Estimated by a model fitted to DFT

compound	method	remark	work of separation [J m-2]
TiAl$_3$(101) (I4/mmm)/LaSn$_3$(100) (Pm$\bar{3}$m) interface	ML-estimated r2SCAN+rVV10	-	2.43
Pmmn Cu3Ge(001) on P6/mmm YSi2(10-11)	ML-estimated r2SCAN+rVV10	-	2.06
Sc$_2$Si$_2$O$_7$(110)–Cd(0001) interface	ML-estimated r2SCAN+rVV10	this method failed a lab check: a work of adhesion's change between two substrates	0.45
Bi$_2$Ir$_2$O$_7$(111) (Fd$\bar{3}$m)/NbSb$_2$(10$\bar{1}$) (C2/m) interface	ML-estimated r2SCAN+rVV10	-	1.2